Machine-learning estimates, not calculations

When substitutional P adjacent to K in an interstitial position in germanium (Ge) is calculated with estimated HSE06 (remark: shallow levels aren't counted), the E(2+/0) - E<sub>VBM</sub> is 0.54 eV.

We ran ML-estimated HSE06 on Sc migration by the interstitial mechanism in WS2 (space group P63/mmc) (bulk 2H, charge +3) and found that its migration barrier is 1.18 eV.

When Mo migration by the interstitial mechanism in Sc2O3 (space group Ia-3) (bixbyite, charge +6) is calculated with ML-predicted HSE06, the migration barrier is 2.54 eV.

When N on O's site next to Na on La's site in hexagonal La2O3 (space group P-3m1) is calculated with ML-HSE06, the complex binding energy (energy released on pairing) for (N<sub>O</sub>-Na<sub>La</sub>)<sup>5+</sup> formed from N<sub>O</sub><sup>5+</sup> + Na<sub>La</sub><sup>0</sup> is 2.32 eV.

When a B-for-Al substitution adjacent to a B-for-Al substitution in sapphire (alumina) is calculated with ML-predicted HSE06, the complex binding energy (energy released on pairing) for (B<sub>Al</sub>-B<sub>Al</sub>)<sup>3-</sup> formed from B<sub>Al</sub><sup>2-</sup> + B<sub>Al</sub><sup>-</sup> is 1.73 eV.

We ran ML-estimated HSE06 on substitutional Sn adjacent to Ni in an interstitial position in diamond (carbon) (remark: shallow levels aren't counted) and found that its E(0/-) - E<sub>VBM</sub> is 4.18 eV.

We ran ML-predicted HSE06 on Ta on W's site next to Zn on W's site in 2H-WSe2 (space group P63/mmc) (remark: shallow levels aren't counted) and found that its E<sub>CBM</sub> - E(-/2-) is 0.61 eV.

When a Hf-for-B substitution adjacent to a Sn-for-B substitution in cubic boron arsenide is calculated with ML-predicted HSE06, the complex binding energy (energy released on pairing) for (Hf<sub>B</sub>-Sn<sub>B</sub>)<sup>+</sup> formed from Hf<sub>B</sub><sup>+</sup> + Sn<sub>B</sub><sup>+</sup> + e⁻ is -0.35 eV.

When Al on Hf's site next to interstitial Mn in monoclinic HfO2 (space group P21/c) is calculated with ML-estimated HSE06 (remark: shallow levels aren't counted), the E<sub>CBM</sub> - E(+/0) is 2.58 eV.

We ran surrogate HSE06 on a S antisite on the Mo site adjacent to a Sn-for-Mo substitution in 2H-molybdenum disulfide (remark: shallow levels aren't counted) and found that its E<sub>CBM</sub> - E(-/2-) is 0.76 eV.

We ran estimated HSE06 on a Ca-for-In substitution adjacent to a Sn-for-In substitution in bixbyite indium oxide (space group No. 206) and found that its complex binding energy (energy released on pairing) for neutral defects is 2.46 eV.

When N<sub>i</sub> diffusion in monoclinic zirconia (singly positive) is calculated with ML-predicted r2SCAN, the migration barrier is 2.26 eV.

When vacancy-assisted diffusion of substitutional Sr on Mg sites in magnesium oxide (MgO) (doubly negative) is calculated with ML-estimated r2SCAN, the migration barrier is 2.37 eV.

When vacancy-assisted diffusion of substitutional Mo on Ta sites in rocksalt tantalum carbide is calculated with estimated r2SCAN, the migration barrier is 5.02 eV.

When Hf on Zn's site next to Si on Zn's site in wurtzite ZnO (space group P63mc) is calculated with surrogate HSE06, the complex binding energy (energy released on pairing) for neutral defects is -1.28 eV.

When a Ca-for-Si substitution adjacent to Na in an interstitial position in alpha-quartz silica (space group No. 154) is calculated with ML-estimated HSE06, the complex binding energy (energy released on pairing) for (Ca<sub>Si</sub>-Na<sub>i</sub>)<sup>+</sup> formed from Ca<sub>Si</sub><sup>0</sup> + Na<sub>i</sub><sup>+</sup> is 1.09 eV.

We ran ML-estimated HSE06 on Be on Hf's site next to Cl on O's site in HfSiO4 (space group I41/amd) (remark: shallow levels aren't counted) and found that its E(+/0) - E<sub>VBM</sub> is 1.01 eV.

We ran ML-predicted HSE06 on Cr in an interstitial position adjacent to K in an interstitial position in β-silicon nitride (space group No. 176) (remark: shallow levels aren't counted) and found that its E(+/0) - E<sub>VBM</sub> is 4.21 eV.

When Sn<sub>i</sub> diffusion in ordered zincblende In<sub>0.5</sub>Ga<sub>0.5</sub>As (singly positive) is calculated with ML-predicted HSE06, the migration barrier is 0.82 eV.

We ran ML-predicted r2SCAN on Au<sub>i</sub> diffusion in indium phosphide (InP) (singly positive) and found that its migration barrier is 0.67 eV.

When an As-for-Zn substitution adjacent to a Be-for-Zn substitution in zincblende zinc sulfide is calculated with estimated HSE06, the complex binding energy (energy released on pairing) for E<sub>F</sub> = E<sub>v</sub> + E<sub>g</sub>/2 is 0.2 eV.

We ran ML-estimated HSE06 on a S-for-P substitution adjacent to a Se-for-P substitution in gallium phosphide (GaP) and found that its complex binding energy (energy released on pairing) for neutral defects is -0.23 eV.

We ran estimated HSE06 on interstitial H next to interstitial N in wurtzite AlN (space group P63mc) (remark: shallow levels aren't counted) and found that its E(+/0) - E<sub>VBM</sub> is 1.4 eV.

We ran ML-estimated HSE06 on C in an interstitial position adjacent to Co in an interstitial position in silicon (Si) and found that its complex binding energy (energy released on pairing) for (C<sub>i</sub>-Co<sub>i</sub>)<sup>+</sup> formed from C<sub>i</sub><sup>0</sup> + Co<sub>i</sub><sup>+</sup> is 0.99 eV.